These calculated values have been blurred a little, so none is exact

α-Al2O3, substitutional carbon on the oxygen sublattice paired with a fluorine atom occupying an oxygen site by approximate HSE06 → binding energy (attraction positive) for C_O(0) + F_O(+1) → C_O–F_O(+1) 0.33 eV